Machine-learning estimates for real and hypothetical materials (not simulated directly):

Task: estimate the ML-r2SCAN result for SrRhF5 (P212121) (at 300 K).
Answer: lattice thermal conductivity along the c axis 1.03 W/(m K)

Q: What does ML-r2SCAN give for K2La2MgSnO6 (Pnma) (at 300 K)?
A: The lattice thermal conductivity along the c axis is 1.65 W/(m K).

Task: estimate the ML-r2SCAN+U result for CuMnGaO₃ (P3m1) (at 300 K).
Answer: lattice thermal conductivity along the c axis 14.3 W/(m K)

Task: estimate the ML-r2SCAN result for Sr₂AcCu₂GaO₇ (Ima2) (at 300 K).
Answer: lattice thermal conductivity along the c axis 4.0 W/(m K)